Estimated by a model fitted to DFT

## Ru(0001) (P6_3/mmc) grown on La4Ti3O12(0001) (R-3)
ML-estimated r²SCAN+rVV10 results
remark: this method failed a lab check: work of separation
work of separation: 1.51 J/m²

## La2BiO2(101) (I4/mmm) grown on Co2B(110) (I4/mcm)
ML-estimated r²SCAN+rVV10 results
work of separation: 2.62 J/m²

## In(101) on IrO2(101) (rutile structure)
ML-estimated r²SCAN+rVV10 results
remark: this method has passed no lab check, and failed one on pairs that react
work of separation: 2.32 J/m²

## Pbcn Mo2C(101) on R-3m RbDyO2(0001)
ML-estimated r²SCAN+rVV10 results
remark: this method failed a lab check: work of separation
work of separation: 0.53 J/m²